Calculated results with some random noise added

monoclinic HfO2, (V_Hf + W_Hf) complex; approximate HSE06 (remark: W_Hf–v_Hf(+2) can rearrange into a lower defect; the host may rearrange around W_Hf–v_Hf(+2); a lower state of W_Hf–v_Hf(+2) may be missing; W_Hf–v_Hf can rearrange into a lower defect; v_Hf(+1) can rearrange into a lower defect; the host may rearrange around v_Hf(+1); a lower state of v_Hf(+1) may be missing); binding energy for Fermi level at the host's own trapped hole's level (energy cost of separating the pair): -0.71 eV